Surrogate-model predictions

When B on C's site next to Mg on C's site in 3C-SiC is calculated with ML-predicted HSE06 (remark: shallow levels aren't counted), the energy of the -1/-2 transition above the valence band top is 1.99 eV.
We ran ML-predicted HSE06 on sulfur migration by the interstitial mechanism in ZrO2 (P42/nmc) (tetragonal, charge -2) and found that its migration barrier is 1.28 eV.
We ran ML-estimated HSE06 on the La_Ga-Sc_Ga complex in InGaZnO4 (P2/m) (an ordered alloy) (remark: shallow levels aren't counted) and found that its transition level above valence band (+1/0) is 0.34 eV.
When Mn on the La sublattice in the first coordination shell of the V_La defect in A-type La2O3 is calculated with ML-predicted HSE06, the binding energy associated with Mn_La(+1) + v_La(-1) → Mn_La–v_La(0) is 0.82 eV.
We ran estimated HSE06 on one Zr atom in place of a host Al atom immediately neighbouring substitutional Ta on the Al site in wurtzite AlN and found that its binding energy (Fermi level at mid-gap) is -0.97 eV.
When migration of interstitial niobium in SiGe (F-43m) (ordered zinc-blende, charge +2) is calculated with ML-HSE06, the diffusion barrier is 2.12 eV.
We ran surrogate r2SCAN on migration of interstitial hafnium in ZnSe (F-43m) (zinc-blende, charge +2) and found that its migration barrier is 1.47 eV.
When the first-neighbour pair formed by Te at a site normally held by N and substitutional Mn on the Ga site in wurtzite GaN is calculated with ML-HSE06, the binding energy, neutral complex from neutral partners is 2.62 eV.
When Ba on Al's site next to a vacancy of Al in α-Al2O3 is calculated with ML-estimated HSE06, the binding energy for all-neutral constituents is 3.03 eV.
We ran surrogate HSE06 on the Be_Ge-Ga_Ge pair in germanium (remark: shallow levels aren't counted) and found that its position of the -1/-2 level above the VBM is 0.21 eV.
When I at a site normally held by O adjacent to a single As atom replacing Si in α-quartz SiO2 is calculated with ML-predicted HSE06 (remark: shallow levels aren't counted), the location of ε(+1/0) above the valence band edge is 3.01 eV.
When a complex of C replacing a Hf atom and interstitial Be in polar orthorhombic HfO2 is calculated with ML-HSE06 (remark: shallow levels aren't counted), the E(-4/-6) − E_VBM is 5.9 eV.
We ran surrogate HSE06 on interstitial Li next to interstitial Mn in MgO (Fm-3m) (remark: shallow levels aren't counted) and found that its transition level below conduction band (+3/+2) is 3.87 eV.
When the Be-on-Si substitution directly beside a vacancy left by a missing Si atom in β-Si3N4 is calculated with estimated HSE06, the binding energy (positive if they attract) (Fermi level at the valence band's top) is 2.06 eV.
We ran ML-predicted HSE06 on B substituting for Si paired with substitutional Sr on the Si sublattice in orthorhombic Si2N2O (remark: shallow levels aren't counted) and found that its energy of the -1/-2 transition above the valence band top is 2.68 eV.
When a complex of substitutional C on the Be sublattice and a Na atom at an interstitial site in wurtzite BeO is calculated with ML-estimated HSE06 (remark: shallow levels aren't counted), the location of ε(-1/-2) above the valence band edge is 7.73 eV.
We ran ML-HSE06 on the 1NN complex of Ti at a site normally held by Hf with one Ge atom in place of a host Hf atom in hafnon (HfSiO4) and found that its binding energy (attraction positive) for Ge_Hf(0) + Ti_Hf(0) → Ge_Hf–Ti_Hf(0) is 0.04 eV.
When the Na_C substitutional defect immediately neighbouring one As atom in place of a host C atom in diamond is calculated with ML-HSE06, the binding energy (attraction positive) for As_C(+1) + Na_C(0) → As_C–Na_C(+1) is 2.67 eV.
When a single Ni atom replacing Ti immediately neighbouring one N atom in place of a host O atom in anatase TiO2 is calculated with surrogate HSE06, the equilibrium binding energy at the conduction band's bottom is -0.09 eV.
We ran ML-predicted HSE06 on the Na_B-Mn_i pair in bulk hexagonal BN and found that its binding energy (positive if they attract) (between neutral defects) is 5.93 eV.
When an extra, interstitial Co atom beside a missing Ga atom in beta-Ga2O3 (C2/m) is calculated with ML-HSE06, the binding energy (positive if they attract) (v_Ga(-3) + Co_i(+1) → v_Ga–Co_i(-2)) is 2.62 eV.
We ran ML-estimated HSE06 on the 1NN complex of the Ag-on-Ge substitution with one Sr atom in place of a host Ge atom in alpha-quartz GeO2 (P3121) (remark: shallow levels aren't counted) and found that its E(0/-1) − E_VBM is 1.82 eV.
We ran surrogate HSE06 on hafnium migration by the interstitial mechanism in Y3Al5O12 (Ia-3d) (garnet, charge 0) and found that its migration barrier is 1.27 eV.
We ran ML-predicted HSE06 on Ga on Zn's site next to interstitial Co in wurtzite ZnO (P63mc) and found that its neutral-state association energy is -0.65 eV.